## C8H10BrN3O2 (space group Cm)
ML-r2SCAN+rVV10 shifted to the HSE06 gap results
energy at which direct absorption first reaches 1 per micrometre: 3.8 eV

## NaSr2IO6 (space group Fm-3m)
ML-r2SCAN results
net magnetization: 0.00 μB/atom

## Na2W2O7 (space group Cmce)
ML-r2SCAN results
predicted dE_g/d ln V: -0.1 eV

## Ir2SeSO10 (space group C2/c)
ML-r2SCAN results
vibrational free energy F_vib at T = 50 K: 85 meV per atom

## YMnFe7P2Rh (space group P4/mmm)
ML-r2SCAN results
reflectivity at the dip wavelength: 49 %

## La2CuSnBi2Rh3S7 (space group Pmn21)
ML-r2SCAN results
elastic stiffness C13: 62 GPa

## KHg5Br11 (space group P4/n)
ML-r2SCAN+SOC results
conduction-band spin-splitting constant α: 0.000 eV Å

## LaIrGeV (space group Pm-3m)
ML-r2SCAN results
lowest plasmon energy: 14 eV

## TiCd2GaAg10 (space group P2/m)
ML-r2SCAN results
cohesive energy E_c: 2.8 eV per atom

## La2YNi2In2O3 (space group I4/mmm)
ML-r2SCAN results
lightness (L*): 70

## Dy2Cr (space group P-3m1)
ML-r2SCAN+rVV10 results
ω_p,min: 1.5 eV

## LiCoNi (space group P-3m1)
ML-r2SCAN results
bulk modulus divided by modulus of rigidity: 1.8

## C7H10CuF6NS2 (space group C2/c)
ML-r2SCAN+rVV10 results
energy separation ΔE to the next valence band: 0.00 eV

## Ta2Fe3Be (space group R-3m)
ML-r2SCAN results
imaginary part of the interband dielectric function at 5 eV: 10

## F-43m AlP(110) on top of P42/mnm SnO2(100)
ML-r2SCAN+rVV10 with HSE06 band edges results
conduction band offset of AlP with respect to SnO2: 1.7 eV

## NaAsS2 (space group P-1), S_As, in the growth regime where the defect forms most readily
ML-r2SCAN+rVV10 with HSE06 band edges results
remark: further charges may be stable
formation energy in the -1 charge state with the Fermi level at the valence band maximum: 1.9 eV

## Ga2AlSe2S2 (space group R-3m)
ML-r2SCAN+rVV10 and r2SCAN results
I_IR of the strongest band: 1003 km/mol

## RuRhCuSi (space group F-43m)
ML-r2SCAN results
reflectance (λ = 550 nm): 48 %

## Hf2HgN (space group P63/mmc)
ML-r2SCAN results
vibrational free energy F_vib at T = 298 K: -15 meV per atom

## Ba3Y4Ag4WSe5O9 (space group P-1)
ML-r2SCAN shifted to the HSE06 gap results
energy at which direct absorption first reaches 1 per micrometre: 2.2 eV

## Ni2BiTaO6 (space group P4/mbm)
ML-r2SCAN+U results
predicted change in the smallest direct energy gap per unit volumetric strain: 0.9 eV

## CrSi5 (space group Cmmm)
ML-r2SCAN results
ħω_p (max): 4.0 eV

## La5DyMgFeSi4 (space group Cc), V_Fe^×, μ_Fe at the Fe-rich limit
ML-r2SCAN results
remark: 4f moments left out
change in net magnetisation: 2.0 μ_B

## Ca2NiGe2 (space group C2/m)
ML-r2SCAN results
predicted E_g^SOC: 0.0 eV

## C22H28I2V4O2PtS2 (space group P-1)
ML-r2SCAN+SOC results
valence-band spin-splitting coefficient α: 0.000 eV Å

## Ge5Pt4 (space group I4/mmm)
ML-r2SCAN results
mean ε2 over 800–2500 nm (interband only, no Drude term): 45

## C10H11Br2PdNO5Te (space group P-1)
ML-r2SCAN+rVV10 shifted to the HSE06 gap results
static index of refraction (electronic only): 1.9

## Fm-3m Au(111)/F-43m InAs(110) interface
ML-r2SCAN+rVV10 with HSE06 band edges results
remark: this method failed a lab check
p-type SBH: 0.5 eV

## C12H8Br2N2O2Ru (space group Pc)
ML-r2SCAN+rVV10 results
hole effective mass along [001]: 7 m_e

## Pd13Ge2 (space group P-1)
ML-r2SCAN+rVV10 results
volume: 15 A^3/atom

## MnFe3Se4 (space group Cm), at 300 kelvin
ML-r2SCAN results
isochoric heat capacity Cv: 1.7 MJ/(m³ K)

## Y5Fe2CoSi5B2 (space group Cmmm)
ML-r2SCAN results
volume dependence of the magnetic moment, ∂ln m/∂ln V: 2.6